Machine-learning estimates, not calculations

P63/mmc V2GaC(10-10) on Fm-3m NbN(100) by ML-estimated r2SCAN+rVV10 => ideal work of separation (W$_{sep}$) 1.41 J m⁻²
CrB-type nickel monoboride (111)/orthorhombic CsS(101) interface by ML-estimated r2SCAN+rVV10 (remark: this method failed a lab check: work of separation) => ideal work of separation (W$_{sep}$) 0.44 J m⁻²
C2/m TaSb2(20-1) on I4/mcm Mo5Si3(101) by ML-estimated r2SCAN+rVV10 => ideal work of separation (W$_{sep}$) 2.37 J m⁻²
tetragonal Y$_2$BiO$_2$(001)/orthorhombic calcium zirconate (100) interface by ML-estimated r2SCAN+rVV10 (remark: this method failed a lab check: work of separation) => ideal work of separation (W$_{sep}$) 1.53 J m⁻²
fcc copper(100)/orthorhombic SrCaGe(100) interface by ML-estimated r2SCAN+rVV10 (remark: this method failed a lab check: work of separation) => ideal work of separation (W$_{sep}$) 1.17 J m⁻²
cubic barium zirconate (110)/tetragonal hafnium oxide (100) interface by ML-estimated r2SCAN+rVV10 => ideal work of separation (W$_{sep}$) 1.57 J m⁻²
Pnnm CrB4(100) on Fm-3m MgSe(100) by ML-estimated r2SCAN+rVV10 (remark: this method failed a lab check: work of separation) => ideal work of separation (W$_{sep}$) 2.4 J m⁻²
ruthenium aluminide (110)/B-ended aluminium diboride-structured tantalum diboride (0001) by ML-estimated r2SCAN+rVV10 (remark: this method has passed no lab check, and failed one on pairs that react) => separation work 4.07 J m⁻²
cubic tantalum nitride (100)/cubic YPo(100) interface by ML-estimated r2SCAN+rVV10 => ideal work of separation (W$_{sep}$) 1.39 J m⁻²
osmium(0001)/Si-ended caesium chloride-structured ruthenium monosilicide (111) by ML-estimated r2SCAN+rVV10 (remark: this method has passed no lab check, and failed one on pairs that react) => separation work 4.46 J m⁻²
fcc copper(100)/rhombohedral RbLaSe$_2$(0001) interface by ML-estimated r2SCAN+rVV10 (remark: this method failed a lab check: work of separation) => ideal work of separation (W$_{sep}$) 0.35 J m⁻²
monoclinic Pd$_5$B$_2$(100)/ferroelectric orthorhombic zirconia(110) interface by ML-estimated r2SCAN+rVV10 (remark: this method failed a lab check: work of separation) => ideal work of separation (W$_{sep}$) 1.64 J m⁻²
P2/c InTaO4(110) on F-43m AlSb(110) by ML-estimated r2SCAN+rVV10 => ideal work of separation (W$_{sep}$) 1.07 J m⁻²
B2 TiRe(100)/fluorite-type PtIn$_2$(110) interface by ML-estimated r2SCAN+rVV10 => ideal work of separation (W$_{sep}$) 3.15 J m⁻²
Al$_3$Sc(111)/Mg-ended aluminium diboride-structured magnesium diboride (0001) by ML-estimated r2SCAN+rVV10 (remark: this method has passed no lab check, and failed one on pairs that react) => separation work 2.04 J m⁻²
I-4 BAsO4(100) on I41/amd ScVO4(101) by ML-estimated r2SCAN+rVV10 => ideal work of separation (W$_{sep}$) 0.63 J m⁻²
cubic barium fluoride (111)/tetragonal cadmium tin arsenide (110) interface by ML-estimated r2SCAN+rVV10 => ideal work of separation (W$_{sep}$) 0.31 J m⁻²
cubic lanthanum(100)/tetragonal hafnium dihydride (112) interface by ML-estimated r2SCAN+rVV10 => ideal work of separation (W$_{sep}$) 2.24 J m⁻²
cubic CoGa(110)/tetragonal yttrium tetraboride (100) interface by ML-estimated r2SCAN+rVV10 => ideal work of separation (W$_{sep}$) 2.47 J m⁻²
cubic tantalum nitride (100)/anti-ThCr2Si2-type Gd$_2$BiO$_2$(001) interface by ML-estimated r2SCAN+rVV10 => ideal work of separation (W$_{sep}$) 1.84 J m⁻²
Fm-3m HoN(100) on P-43m Cu3VSe4(100) by ML-estimated r2SCAN+rVV10 => ideal work of separation (W$_{sep}$) 1.09 J m⁻²
hexagonal Ta$_5$N$_6$(0001)/α-B$_6$O(10$\bar{1}$1) interface by ML-estimated r2SCAN+rVV10 (remark: this method failed a lab check: work of separation) => ideal work of separation (W$_{sep}$) 3.34 J m⁻²
tetragonal TaMoN(001)/orthorhombic BaPd(010) interface by ML-estimated r2SCAN+rVV10 => ideal work of separation (W$_{sep}$) 0.92 J m⁻²
cubic LiZn(100)/L21 Co$_2$MnSn(100) interface by ML-estimated r2SCAN+rVV10 => ideal work of separation (W$_{sep}$) 3.63 J m⁻²
Cu$_3$Au(111)/V-ended 211 MAX-structured vanadium aluminum carbide (0001) by ML-estimated r2SCAN+rVV10 (remark: this method has passed no lab check, and failed one on pairs that react) => separation work 4.08 J m⁻²
cubic lanthanum monotelluride (100)/cubic Nb$_3$Pt(100) interface by ML-estimated r2SCAN+rVV10 => ideal work of separation (W$_{sep}$) 2.07 J m⁻²
Cmcm LaRh(010) on I-43d Y2C3(110) by ML-estimated r2SCAN+rVV10 => ideal work of separation (W$_{sep}$) 1.71 J m⁻²
tetragonal Ta$_2$Se(001)/orthorhombic aluminum tetraoxycarbide (010) interface by ML-estimated r2SCAN+rVV10 (remark: this method failed a lab check: work of separation) => ideal work of separation (W$_{sep}$) 0.23 J m⁻²
α-Pt$_2$Si(100)/cubic zinc aluminate (100) interface by ML-estimated r2SCAN+rVV10 (remark: this method failed a lab check: work of separation) => ideal work of separation (W$_{sep}$) 1.63 J m⁻²
rock-salt terbium arsenide (100)/AlB2-type yttrium disilicide (11$\bar{2}$0) interface by ML-estimated r2SCAN+rVV10 => ideal work of separation (W$_{sep}$) 1.08 J m⁻²
tetragonal molybdenum dioxide (101)/λ-NdBO$_3$(011) interface by ML-estimated r2SCAN+rVV10 (remark: this method failed a lab check: work of separation) => ideal work of separation (W$_{sep}$) 1.36 J m⁻²
cubic CoGa(111)/rock-salt magnesium oxide (100) interface by ML-estimated r2SCAN+rVV10 (remark: this method failed a lab check: work of separation) => ideal work of separation (W$_{sep}$) 0.94 J m⁻²